Values estimated by a neural network for materials that may not exist.

Calculations on a (001) slab of hafnium zirconium nitride Hf<sub>5</sub>ZrN<sub>4</sub> (C2/m, monoclinic) with ML-r²SCAN+rVV10 yield a surface formation energy of 2.62 J m-2.
With ML-r²SCAN+rVV10 with HSE06 band edges, we obtain for substitutional Ba on the K site in potassium niobium selenide KNbSe<sub>2</sub> (P6<sub>3</sub>/mmc, hexagonal) (defect formation energy minimized over growth conditions) (remark: further charges may be stable) a formation energy with the Fermi level at midgap of 0.65 eV.
With ML-r²SCAN+rVV10, quasi-harmonic to first order, we obtain for K2Pt3SnS6 (R-3m) a mean linear thermal expansion coefficient at 300 K from r2SCAN of 13.5 ppm/°C.
Calculations on Tl3La on amorphous ZrO2 with ML-r²SCAN (remark: a learned potential made the glass; this method failed a lab check) yield an eWF of 3.60 eV.